Compound & Space group & System & Theory & Remark & Result \\
\hline
ThRhSb & F-43m & Th vacancy, in the growth that favours it most & ML-r2SCAN with HSE06 band edges & further charges may be stable & formation energy with Fermi level in mid gap 2.06 eV \\
KCuS & Pnma, no. 62 & Bi incorporated on the S sublattice, under the most favorable growth conditions for the defect & ML-r2SCAN+rVV10 with HSE06 band edges & further charges may be stable & formation energy with Fermi level in mid gap 2.16 eV \\
Ho(OH)$_2$Cl & P2$_1$/m, no. 11 & S incorporated on the Cl sublattice, under the most favorable growth conditions for the defect & ML-r2SCAN with HSE06 band edges & further charges may be stable & formation energy with Fermi level in mid gap 1.30 eV \\
Ba2ZnO3 & C2/c & interstitial Cl & an ML model of the study of a defect (r2SCAN, against HSE06's band edges) & further charges may be stable & defect's formation energy in mid-gap, under the growth that favours it 2.83 eV \\
CaAgSbTe3 & P21/m & Cs on Ca's site, in the growth that favours it most & ML-r2SCAN+rVV10 with HSE06 band edges & further charges may be stable & formation energy with Fermi level in mid gap 0.48 eV \\
WO$_3$ & Pbcn, no. 60 & H in an interstitial position, under the most favorable growth conditions for the defect & ML-r2SCAN with HSE06 band edges & further charges may be stable & formation energy with Fermi level in mid gap -1.04 eV \\
Mg$_3$WN$_4$ & Pmn2$_1$, no. 31 & Pr incorporated on the Mg sublattice, under the most favorable growth conditions for the defect & ML-r2SCAN with HSE06 band edges & further charges may be stable & formation energy with Fermi level in mid gap 0.79 eV \\
NaCa$_2$CuS$_3$ & R3m, no. 160 & Mg incorporated on the Cu sublattice & an ML model of the study of a defect (r2SCAN+rVV10, against HSE06's band edges) & further charges may be stable & defect's formation energy in mid-gap, under the growth that favours it 1.18 eV \\